Machine-learning estimates, not calculations

La2SiO5(010) covered by InBr(010); ML-estimated r²SCAN+rVV10; work of separation: 0.6 J/m²
Cmcm SrSn(001) on R-3c Ni3C(01-12); ML-estimated r²SCAN+rVV10; work of separation: 2.5 J/m²
Ti3Se4(10-10) covered by PdCu3(110); ML-estimated r²SCAN+rVV10; work of separation: 2 J/m²
Ta6S(10-1) covered by HfMo2(110); ML-estimated r²SCAN+rVV10; work of separation: 5.2 J/m²
GdVO4(100) covered by Ge4As2Te7(0001); ML-estimated r²SCAN+rVV10; work of separation: 0.3 J/m²
ZnFe2O4(110) covered by XeF4(10-2); ML-estimated r²SCAN+rVV10; work of separation: 1.6 J/m²
MoC(10-10) covered by Co2B(110); ML-estimated r²SCAN+rVV10; work of separation: 5.4 J/m²
P63/mmc Ru(0001) on R-3c IrF3(01-12); ML-estimated r²SCAN+rVV10 (remark: this method failed a lab check: work of separation); work of separation: 1.8 J/m²